Surrogate-model predictions

We ran estimated r2SCAN on migration of interstitial Mg in SiC (P63mc) (4H, charge +2) and found that its rate-limiting migration barrier is 2.21 eV.